According to ML-r2SCAN with HSE06 band edges, mercury replacing silver in orthorhombic Ag$_3$AsS$_4$ in Pmn2$_1$, No. 31 (remark: further charges may be stable) has a (0/1-) thermodynamic transition level above the valence band edge of 1.38 eV.